These calculated values have been blurred a little, so none is exact.

Approximate HSE06 + spin-orbit coupling | the indium arsenide/Hg0.0625Cd0.9375Se interface grown on GaSb(110) (remark: this method failed a lab check: barrier for electrons) | ΔEc (Hg0.0625Cd0.9375Se relative to InAs) | about 0.20 eV
Using approximate HSE06 + spin-orbit coupling, we find that the ΔEc (CdSe0.125Te0.875 relative to MgTe) for the magnesium telluride/CdSe0.125Te0.875 interface grown on MgTe(001) is -1.08 eV.
Evaluating the ΔEc (AlP relative to In0.25Ga0.75As) for the In0.25Ga0.75As/aluminum phosphide interface grown on GaAs(001) with approximate HSE06 + spin-orbit coupling gives 0.3 eV.
Next is the GaAs0.375Sb0.625/GaAs0.25Sb0.75 interface grown on InP(001), where approximate HSE06 + spin-orbit coupling puts the ΔEc (GaAs0.25Sb0.75 relative to GaAs0.375Sb0.625) at 0.22 eV.
Estimated ΔEc (LaLu0.75Y0.25O3 relative to BaSnO3) for the barium stannate/LaLu0.75Y0.25O3 interface grown on LaLu0.75Y0.25O3(001) (remark: this method failed a lab check: barrier for electrons) (approximate dielectric-dependent hybrid + spin-orbit coupling): about 4.56 eV.
In the case of the In0.8125Ga0.1875P/Al0.4375Ga0.5625As0.4375P0.5625 interface grown on GaAs(001), the ΔEc (Al0.4375Ga0.5625As0.4375P0.5625 relative to In0.8125Ga0.1875P) from approximate HSE06 + spin-orbit coupling is about 0.32 eV.
